Nb₆C₅/Si(111) interface, with Ca segregation
functional: ML-r2SCAN with HSE06 band edges
remark: this method failed a lab check
electron barrier height: 0.26 eV

NiBi₂/CdZnTe₂(110) interface
functional: ML-r2SCAN with HSE06 band edges
remark: this method failed a lab check
electron barrier height: 0.72 eV

IrGe/H-terminated diamond(100) interface
functional: ML-r2SCAN with HSE06 band edges
remark: this method failed a lab check
electron barrier height: 4.91 eV

Ni₂Ga₃/Ge(100) interface
functional: ML-r2SCAN with HSE06 band edges
remark: this method failed a lab check
electron barrier height: 0.57 eV

FeGe/CdS(0001) interface
functional: ML-r2SCAN with HSE06 band edges
remark: this method failed a lab check
electron barrier height: 0.25 eV

RhPb₂/InAlAs₂(001) interface
functional: ML-r2SCAN with HSE06 band edges
remark: this method failed a lab check
electron barrier height: 0.65 eV

NbPt₂/CdSe(0001) interface
functional: ML-r2SCAN with HSE06 band edges
remark: this method failed a lab check
electron barrier height: -0.26 eV

HfRh/F-terminated diamond(111) interface
functional: ML-r2SCAN with HSE06 band edges
remark: this method failed a lab check
electron barrier height: 0.45 eV

InP₃/3C-SiC(100) interface
functional: ML-r2SCAN with HSE06 band edges
remark: this method failed a lab check
electron barrier height: 0.17 eV

ErPt₂/AlN(0001) interface
functional: ML-r2SCAN with HSE06 band edges
remark: this method failed a lab check; 4f levels left out
electron barrier height: 3.06 eV

Mg₅Ga₂/4H-SiC(0001) interface
functional: ML-r2SCAN with HSE06 band edges
remark: this method failed a lab check
electron barrier height: 1.12 eV

VNi₂Ga/β-Ga₂O₃(001) interface
functional: ML-r2SCAN with HSE06 band edges
remark: this method failed a lab check
electron barrier height: 0.55 eV

VP/ZnS(001) interface
functional: ML-r2SCAN with HSE06 band edges
remark: this method failed a lab check
electron barrier height: 1.35 eV

ScIn₃/6H-SiC(0001) interface
functional: ML-r2SCAN with HSE06 band edges
remark: this method failed a lab check
electron barrier height: 0.97 eV

MoB/c-BN(110) interface
functional: ML-r2SCAN with HSE06 band edges
remark: this method failed a lab check
electron barrier height: 3.06 eV

MoN/GaN(0001̄) interface
functional: ML-r2SCAN with HSE06 band edges
remark: this method failed a lab check
electron barrier height: 1.45 eV

Ca₂N/c-BN(001) interface
functional: ML-r2SCAN with HSE06 band edges
remark: this method failed a lab check
electron barrier height: 2.95 eV

V₃Pd/AlN(0001) interface
functional: ML-r2SCAN with HSE06 band edges
remark: this method failed a lab check
electron barrier height: 2.59 eV

Y₃Si₅/β-Ga₂O₃(001) interface
functional: ML-r2SCAN with HSE06 band edges
remark: this method failed a lab check
electron barrier height: -0.10 eV

CaSi/AlGaN₂(101̄0) interface
functional: ML-r2SCAN with HSE06 band edges
remark: this method failed a lab check
electron barrier height: 1.55 eV

Ni4B3 on Si(001), with segregated Se
functional: ML-r2SCAN with HSE06 band edges
remark: this method failed a lab check
electron barrier height: 0.34 eV

Sc₅Si₃/Si(100) interface, with Te segregation
functional: ML-r2SCAN with HSE06 band edges
remark: this method failed a lab check
electron barrier height: 0.20 eV

VIr₃/3C-SiC(100) interface
functional: ML-r2SCAN with HSE06 band edges
remark: this method failed a lab check
electron barrier height: 0.76 eV

Rh2Sn on AlGaN2(10-10)
functional: ML-r2SCAN with HSE06 band edges
remark: this method failed a lab check
electron barrier height: 2.29 eV